Machine-learning estimates, not calculations

{"formula": "NbRh3(111)/hexagonal YSi2(10-10) junction", "xc": "estimated r²SCAN+rVV10", "work of separation [J/m²]": 3.9}
{"formula": "HoMg(110)/GaGeTe(0001) junction", "xc": "estimated r²SCAN+rVV10", "remark": "this method failed a lab check: work of separation", "work of separation [J/m²]": 1.1}
{"formula": "Ru(0001) on LiTaO3(11−20) (lithium niobate structure)", "xc": "estimated r²SCAN+rVV10", "remark": "this method failed a lab check: a work of adhesion's change between two substrates", "work of separation [J/m²]": 1.6}
{"formula": "MoC(11-20)/PtTe2(0001) junction", "xc": "estimated r²SCAN+rVV10", "work of separation [J/m²]": 1.4}
{"formula": "RuAl(100)/VNi3(001) junction", "xc": "estimated r²SCAN+rVV10", "work of separation [J/m²]": 5.8}
{"formula": "AgMg(110) on HfO2(110) (polar orthorhombic hafnia structure)", "xc": "estimated r²SCAN+rVV10", "remark": "this method failed a lab check: a work of adhesion's change between two substrates", "work of separation [J/m²]": 1.4}
{"formula": "HfMo2(100)/BaMoO3(100) junction", "xc": "estimated r²SCAN+rVV10", "work of separation [J/m²]": 3.5}
{"formula": "Pd(001) bonded to sinoite-structured Si2N2O(110)", "xc": "estimated r²SCAN+rVV10", "remark": "this method failed its lab check", "work of separation [J/m²]": 2}
{"formula": "F-43m BAs(110) on Fm-3m CdF2(111)", "xc": "estimated r²SCAN+rVV10", "work of separation [J/m²]": 1.5}
{"formula": "NiS(11-20)/In(101) junction", "xc": "estimated r²SCAN+rVV10", "work of separation [J/m²]": 1.2}
{"formula": "K3OI(110)/Gd2Ti2O7(110) junction", "xc": "estimated r²SCAN+rVV10", "work of separation [J/m²]": 0.6}
{"formula": "Au(100)/hexagonal YSi2(11-20) junction", "xc": "estimated r²SCAN+rVV10", "work of separation [J/m²]": 2.2}
{"formula": "Au(111) bonded to anti-rutile-structured Ti2N(101)", "xc": "estimated r²SCAN+rVV10", "remark": "this method has passed no lab check, and failed one on pairs that react", "work of separation [J/m²]": 3}
{"formula": "I-4 ZnIn2Se4(100) on Pnma SrSnO3(010)", "xc": "estimated r²SCAN+rVV10", "work of separation [J/m²]": 0.4}
{"formula": "Pbcn Mo2C(101) on P213 PdGa(111)", "xc": "estimated r²SCAN+rVV10", "work of separation [J/m²]": 3.6}
{"formula": "ScPt3(110)/Sr3Sn2O7(100) junction", "xc": "estimated r²SCAN+rVV10", "remark": "this method failed a lab check: work of separation", "work of separation [J/m²]": 1.2}
{"formula": "SrRuO3(010)/Cu2ZnSnS4(100) junction", "xc": "estimated r²SCAN+rVV10", "remark": "this method failed a lab check: work of separation", "work of separation [J/m²]": 1.4}
{"formula": "Pt2Ge3(001)/GaAs(110) junction", "xc": "estimated r²SCAN+rVV10", "remark": "this method failed a lab check: work of separation", "work of separation [J/m²]": 1.3}
{"formula": "InF3(01-12)/Au2O3(010) junction", "xc": "estimated r²SCAN+rVV10", "work of separation [J/m²]": 1.1}
{"formula": "Mo2N(100)/TiAl(110) junction", "xc": "estimated r²SCAN+rVV10", "work of separation [J/m²]": 4.2}
{"formula": "Fm-3m Cu(100) on Pm-3m Cu3Au(111)", "xc": "estimated r²SCAN+rVV10", "work of separation [J/m²]": 3.1}
{"formula": "Y(0001) bonded to SiO2(111) (α-cristobalite type)", "xc": "estimated r²SCAN+rVV10", "remark": "this method failed a lab check: a work of adhesion's change between two substrates", "work of separation [J/m²]": 2.1}
{"formula": "Ta2GaC(0001)/CaSe(100) junction", "xc": "estimated r²SCAN+rVV10", "remark": "this method failed a lab check: work of separation", "work of separation [J/m²]": 1.2}
{"formula": "P42/mnm TaO2(110) on P-3m1 Sb2Te(0001)", "xc": "estimated r²SCAN+rVV10", "work of separation [J/m²]": 0.6}
{"formula": "SmRh(110)/Pt3Te4(0001) junction", "xc": "estimated r²SCAN+rVV10", "work of separation [J/m²]": 1.8}
{"formula": "HfRu(100)/Ti3Se4(10-10) junction", "xc": "estimated r²SCAN+rVV10", "work of separation [J/m²]": 2.5}
{"formula": "ZrGe2(010)/NbAu2(10-11) junction", "xc": "estimated r²SCAN+rVV10", "work of separation [J/m²]": 3}
{"formula": "ZnCl2(010)/LiF(100) junction", "xc": "estimated r²SCAN+rVV10", "work of separation [J/m²]": 0.3}
{"formula": "RbSmS2(10-11)/ZnGeP2(110) junction", "xc": "estimated r²SCAN+rVV10", "work of separation [J/m²]": 0.4}
{"formula": "SrMg(110)/CdTe(110) junction", "xc": "estimated r²SCAN+rVV10", "remark": "this method failed a lab check: work of separation", "work of separation [J/m²]": 1.2}
{"formula": "P21 HfZrO4(10-2) [ferroelectric hafnia (210)] on Pna21 CdP2(110)", "xc": "estimated r²SCAN+rVV10", "work of separation [J/m²]": 1.1}
{"formula": "LaCuO3(11-20)/YIr2(100) junction", "xc": "estimated r²SCAN+rVV10", "work of separation [J/m²]": 3.3}